Estimates, from a fitted model

compound | ML-estimated elastic constant C44 [GPa]
MoC | 246
F<sub>2</sub> | 1.66
HfLi | 39.0
Ca2Cd3F10 | 26.0
P6<sub>3</sub>/mmc CeAs<sub>2</sub> | 42.0
Zr0.76Cd0.24O2 | 68
LiTiV | 25.7
AsPt | 23.3
Si3WO9 | 38.5
In<sub>0.8</sub>Sn<sub>0.2</sub> | 7.3
SrLa<sub>2</sub>Cr<sub>2</sub>TeSe<sub>6</sub> | 29.6
Mn0.96Fe0.04 | 110
Tb<sub>2</sub>B<sub>9</sub>Sb<sub>3</sub>Te<sub>2</sub>O<sub>25</sub> | 24.9
CsZnF<sub>3</sub> | 22.3
Ti<sub>0.71</sub>V<sub>0.29</sub> | 41.3
Fm-3m Cu<sub>2</sub>PdRh | 97
CeTeCl | 29.2
Ni<sub>3</sub>Al<sub>2</sub>Ge<sub>3</sub>O<sub>12</sub> | 101
Sr0.25Sm0.75Fe0.75Ni0.25O3 | 84
TiSnPd<sub>8</sub> | 81
CeRhTl<sub>5</sub> | 30.3
Be<sub>3</sub>Ge | 84
Hf0.68Y0.32O1.909 | 91
LiCuF<sub>3</sub> | 36.2